# Properties predicted by machine learning for real and hypothetical materials (not calculations)

Formula & Space group & Theory & Incompressibility [GPa] \\
\hline
Sr$_{8}$Mn$_{3}$N$_{8}$ & C2/m, #12 & ML-r²SCAN+U & 61 \\
BaMgAuTe$_{3}$ & P2$_{1}$/m, #11 & ML-r²SCAN+rVV10 & 36.0 \\
RhIrO$_{4}$ & I4$_{1}$md, #109 & ML-r²SCAN & 279 \\
IrPd$_{2}$Al$_{3}$ & I4mm, #107 & ML-r²SCAN & 189 \\
CaPtSe & P$\bar{6}$m2, #187 & ML-r²SCAN & 80 \\
Ir$_{13}$Mn$_{3}$ & I4/mmm, #139 & ML-r²SCAN & 304 \\
AlSiNi$_{2}$Pt$_{2}$ & Cmcm, #63 & ML-r²SCAN & 213 \\
ZnSn2SiO5 & P-1 & ML-r²SCAN+rVV10 & 40.8 \\